These calculated values have been blurred a little, so none is exact

approximate HSE06 hybrid DFT predicts that F on O's site next to a vacancy of Hf in monoclinic HfO2 (space group P21/c) (remark: the host may rearrange around F_O–v_Hf(+1); the host may rearrange around F_O–v_Hf(0)) has a (+1/0) donor level above the valence band of 1.12 eV.
approximate HSE06 hybrid DFT predicts that a vacancy–N defect pair (VO–NO) in theta-alumina (remark: a lower state of N_O–v_O(+2) may be missing) has a (+3/+2) triple donor level above the valence band of 0.21 eV.